Machine-learning estimates, not calculations

| Crystal | Functional | Remark | Interfacial work of separation [J m⁻²] |
|---|---|---|---|
| P63/mmc Ti2InN(0001) on Cc Cu2SiS3(010) | estimated r2SCAN+rVV10 | this method failed a lab check: work of separation | 3.5 |
| MnPd(101)/cubic La(100) | estimated r2SCAN+rVV10 | - | 2.72 |
| Ti₅Si₄(001)/hexagonal Co(0001) | estimated r2SCAN+rVV10 | - | 3.77 |
| AgMg(110)/BN(110) (zinc blende type) stack | estimated r2SCAN+rVV10 | this method failed its lab check | 0.99 |
| Pd₁₆S₇(110)/MoC(101̄0) | estimated r2SCAN+rVV10 | - | 3.08 |
| BaF₂(110)/DyNiSb(100) | estimated r2SCAN+rVV10 | - | 0.89 |
| Bi₂Ir₂O₇(100)/Ir(111) | estimated r2SCAN+rVV10 | - | 1.82 |
| HfB₂(0001)/CuS(0001) | estimated r2SCAN+rVV10 | - | 4.55 |